ML-HSE06 hybrid DFT predicts that Rb6UO6 (Pm) has an estimated E_gap of 3.62 eV. ML-HSE06 hybrid DFT gives Sr₆BeSi₆O₁₈ (No. 1) an estimated E_gap of 4.44 eV. ML-HSE06 hybrid DFT predicts that Ca₂SnPF₃ (No. 59) has an estimated E_gap of 0.99 eV. ML-HSE06 hybrid DFT gives CaY₅Ga₃CoSe (No. 2) an estimated E_gap of 0.00 eV. ML-G0W0 with spin-orbit coupling gives CsAlTeS (No. 160) an estimated E_gap of 3.69 eV. ML-HSE06 hybrid DFT predicts that Sr₄SnSe₅ (No. 79) has an estimated E_gap of 2.43 eV. ML-G0W0 with spin-orbit coupling predicts that Na₂Li₃Al₃Ga₂Se₁₀ (No. 12) has an estimated E_gap of 3.66 eV. ML-HSE06 hybrid DFT gives Li₂CuZnCl₈ (No. 139) an estimated E_gap of 0.93 eV. ML-HSE06 hybrid DFT gives La₂Al₂SiS₈ (No. 36) an estimated E_gap of 3.22 eV. ML-HSE06 hybrid DFT gives CaCdSr(SO4)F4 (Amm2) an estimated E_gap of 5.77 eV. ML-HSE06 hybrid DFT gives Ba₂₄Zr₅TeO₃₆ (No. 147) an estimated E_gap of 2.98 eV. ML-HSE06 hybrid DFT gives K₂Pb₂Te₃ (No. 62) an estimated E_gap of 1.51 eV. an ML model of an optimally tuned hybrid with spin-orbit coupling predicts that LiCuSe (No. 216) has an estimated E_gap of 1.85 eV. ML-GW (G0W0 from r2SCAN) gives AgBeAuO₄ (No. 67) an estimated E_gap of 1.41 eV. ML-G0W0 with spin-orbit coupling gives RaB₄S₇ (No. 31) an estimated E_gap of 4.14 eV. an ML model of an optimally tuned hybrid with spin-orbit coupling gives Fe₃Ga₅O₁₂ (No. 164) an estimated E_gap of 3.83 eV. ML-HSE06 hybrid DFT gives Eu₅(BO₃)₃Cl (No. 20) an estimated E_gap of 2.22 eV. ML-HSE06 hybrid DFT gives Zn₃Ni₃(AsO₄)₄ (No. 14) an estimated E_gap of 4.06 eV. ML-HSE06 hybrid DFT predicts that Ga₅O₈ (No. 12) has an estimated E_gap of 1.54 eV. ML-DD-r2SCANH with spin-orbit coupling predicts that RaTiO3 (C2/m) has an estimated E_gap of 6.22 eV. ML-HSE06 hybrid DFT predicts that ZnMgPN₃ (No. 9) has an estimated E_gap of 4.73 eV. ML-HSE06 hybrid DFT predicts that KMgInCl₆ (No. 163) has an estimated E_gap of 5.41 eV. ML-HSE06+D3 gives FePt₂S₄ (No. 10) an estimated E_gap of 0.73 eV. ML-HSE06 hybrid DFT predicts that ahlfeldite (NiSeO₃·2H₂O) has an estimated E_gap of 5.44 eV. ML-HSE06 hybrid DFT predicts that C4H10Cl2S2Zn (Pmma) has an estimated E_gap of 5.48 eV. ML-HSE06 hybrid DFT gives La₆Ce₃N₁₀ (No. 8) an estimated E_gap of 1.95 eV. ML-G0W0 with spin-orbit coupling predicts that Hf₃SnO₈ (No. 2) has an estimated E_gap of 5.51 eV. ML-HSE06 hybrid DFT gives KRhUS₃ (No. 63) an estimated E_gap of 0.00 eV. ML-HSE06 hybrid DFT predicts that KNaCa₂Sb₂O₈ (No. 65) has an estimated E_gap of 3.68 eV. ML-HSE06 hybrid DFT predicts that Mg₃Hg₃Bi₉As (No. 123) has an estimated E_gap of 0.00 eV. ML-HSE06 hybrid DFT gives C16Nb14N2O10 (P-1) an estimated E_gap of 0.00 eV. ML-HSE06 hybrid DFT predicts that CuSn(PO₄)₂ (No. 11) has an estimated E_gap of 4.20 eV.